Estimates for ideal, clean interfaces

Q: What does estimated r2SCAN+rVV10 give for Ir(111) on TaN-terminated ε-TaN-type TaN(0001) (remark: this method has passed no lab check, and failed one on pairs that react)?
A: The work of separation is 3.09 J/m².

Q: What does estimated r2SCAN+rVV10 give for a Pm-3m ThTe(111)/R-3m YOF(0001) junction (remark: this method failed a lab check: work of separation)?
A: The work of separation is 0.81 J/m².

Task: estimate the estimated r2SCAN+rVV10 result for I41/amd ScVO4(101) on Pn-3m Ag2O(110).
Answer: work of separation 1.22 J/m²

Q: What does estimated r2SCAN+rVV10 give for a Cmcm NiB(110)/P63/mmc NiSb(10-11) junction?
A: The work of separation is 3.32 J/m².